Surrogate-model predictions

Q: What does ML-estimated HSE06 give for N substituting for C adjacent to one Fe atom in an interstitial position in 3C-SiC?
A: The E_B (neutral) is 0.17 eV.

Q: What does ML-predicted HSE06 give for substitutional Zr on the Si sublattice beside Ba in place of one Si atom in α-quartz SiO2?
A: The binding energy of the complex formed via Ba_Si(-1) + Zr_Si(0) → Ba_Si–Zr_Si(-1) is 0.63 eV.

Q: What does ML-HSE06 give for Be on the Hf site next to a Be atom occupying a Hf site in monoclinic HfO2 (space group P21/c)?
A: The binding energy of the pair in charge state -1 is 1.7 eV.

Task: estimate the ML-HSE06 result for the La_Al-Be_i pair in α-Al2O3.
Answer: binding energy (attraction positive) for La_Al(0) + Be_i(+2) → La_Al–Be_i(+2) 0.36 eV

Task: estimate the surrogate HSE06 result for an interstitial K atom with the Li_i defect as its nearest neighbour in cubic GaAs.
Answer: defect-pair binding energy for K_i(+1) + Li_i(+1) + 2 e⁻ → K_i–Li_i(0) -0.07 eV

Q: What does surrogate HSE06 give for the nearest-neighbour configuration of the As-on-O substitution and Al on the Hf sublattice in Hf0.5Zr0.5O2 in hafnia's polar orthorhombic form, with Hf and Zr in alternate (001) planes?
A: The binding energy of the neutral pair is 2.94 eV.

Q: What does surrogate HSE06 give for the nearest-neighbour configuration of one Cl atom in place of a host O atom and a single Ge atom replacing In in cubic In2O3?
A: The binding energy (positive if they attract) (between neutral defects) is -0.34 eV.

Task: estimate the estimated HSE06 result for a vacant Al site adjacent to an empty Al lattice site in wurtzite AlN (space group P63mc).
Answer: binding energy for v_Al(-3) + v_Al(-3) → v_Al–v_Al(-6) -2.89 eV

Task: estimate the ML-estimated HSE06 result for Ti occupying one La site with the Al-on-La substitution as its nearest neighbour in A-La2O3.
Answer: energy lowering upon pairing, Al_La(0) + Ti_La(0) → Al_La–Ti_La(0) 0.15 eV

Q: What does ML-estimated HSE06 give for the Co interstitial with substitutional O on the Ge site as its nearest neighbour in diamond-cubic Ge (space group Fd-3m)?
A: The pair binding energy for a Fermi level at the conduction band's bottom is 1.55 eV.

Task: estimate the surrogate HSE06 result for the Fe_B-Zr_B complex in h-BN (space group P63/mmc).
Answer: energy released by the reaction Fe_B(0) + Zr_B(+1) → Fe_B–Zr_B(+1) 0.56 eV

Q: What does estimated HSE06 give for a vacancy of Zn next to interstitial Cu in B4 ZnO?
A: The binding energy (positive if they attract) (v_Zn(-2) + Cu_i(+1) → v_Zn–Cu_i(-1)) is 2.68 eV.

Q: What does estimated HSE06 give for a Sr atom occupying a Ti site beside F on the O site in anatase TiO2?
A: The charge-conserving binding energy for F_O(+1) + Sr_Ti(+1) → F_O–Sr_Ti(+2) is 0.27 eV.

Task: estimate the ML-HSE06 result for the Ca_In-V_Ga complex in In0.5Ga0.5As, with In and Ga in alternate (001) planes (the real alloy is mostly random).
Answer: binding energy (positive if they attract) (Ca_In(-1) + v_Ga(-1) + 2 h⁺ → Ca_In–v_Ga(0)) 0.4 eV

Task: estimate the ML-HSE06 result for an interstitial vanadium atom adjacent to tungsten at the gallium position in wurtzite gallium(III) nitride.
Answer: binding energy Eb for neutral pair from neutral constituents (> 0 is attractive) 1.59 eV

Q: What does ML-predicted HSE06 give for substitutional Ag on the Si site immediately neighbouring substitutional B on the Si site in diamond cubic Si (space group Fd-3m)?
A: The energy lowering upon pairing, Ag_Si(0) + B_Si(-1) → Ag_Si–B_Si(-1) is 0.27 eV.